Surrogate-model predictions

NdZn(100) [Pm-3m]/Hf2Si(101) [I4/mcm] interface; estimated r2SCAN+rVV10; interfacial work of separation 2.9 J m⁻²